Surrogate-model predictions

α-quartz silicon dioxide, diffusion of the F_O-V_O complex, charge state +3 by ML-r2SCAN → migration barrier 3.28 eV
m-hafnia, pair made of a native O interstitial and Ag substituting for Hf by estimated HSE06 → binding energy (positive if they attract) (Fermi level at the host's own trapped hole's level) 0.26 eV